Estimates, from a fitted model

# ML-estimated refractive index; ML-estimated bulk modulus B [GPa]; ML-estimated band gap [eV]
triclinic Bi3NaO6Zn (space group No. 2) 2.3 55 2.69
triclinic Na2CuH6C4N4O3 (space group No. 2) 1.6 18.5 3.03
Rb3I3Cl4 1.8 10.8 2.51
monoclinic Cu2Zn2ClF7 (space group No. 11) 1.6 69 3.61
Sr3In2Ge3O12 1.8 122 4.08
Mg(NH3)2F2 1.4 24.4 7.29
CsLi2Gd4Ho5O15 2.0 116 5.29
orthorhombic EuBi2O4 (space group No. 62) 2.3 43.9 1.78
Ca2K2O12Se3 1.6 35.6 4.80
Sr0.5Ba1.5CoO2Cu2S2 (space group I4/mmm) 2.6 72 1.83
Be3Al2Ge6O18 1.7 154 6.54
Cs2SnH12C6 1.7 10.9 3.70
Sr0.5Ca0.5CuO2 2.4 105 1.37
monoclinic SrRuSiO5 (space group No. 15) 2.2 118 1.05
monoclinic SrH2Br2O7 (space group No. 15) 1.7 32.8 5.16
CdSiRh2N4 3.2 208 1.44
RbSc3FeCl12 1.8 21.9 3.19
monoclinic CaSn2(SN)2 (space group No. 15) 2.5 67 2.12
FeTiP3O11 1.8 71 2.53
NaZnCF4 1.4 39.1 5.80
monoclinic BaCl2O6 (space group No. 14) 1.6 26.4 7.57
Ca0.31Sr0.38Ba0.217Cd0.093F2 1.5 66 8.63
As4Fe2Pb3O16 2.1 69 2.47
Eu1.6Ca0.4SiO4 1.9 101 2.60